ML estimates for known or invented materials (not calculations):

Calculations on K3AsO4 [P-43m, no. 215] with ML-HSE06 yield an estimated smallest same-k valence-to-conduction gap with SOC of 5.09 eV.
With ML-r2SCAN, we obtain for Hf2RuAu [P4/mmm, no. 123] a minimum plasma energy ħω_p of 4.50 eV.
Calculations on Mn2Co4Ga [P21/m, no. 11] with ML-r2SCAN yield a wavelength of the dip in R(λ) of 479 nm.
With ML-r²SCAN+rVV10, we obtain for Ba32La16CoAg8Rh7 [P3m1, no. 156] a reflectance at 450 nm of 47.2 %.